Machine-learning estimates, not calculations

With ML-HSE06, we obtain for the Ba_In-Zn_Ga complex in InGaZnO4 [P2/m] (an ordered alloy) a charge-neutral pair binding energy of 0.38 eV.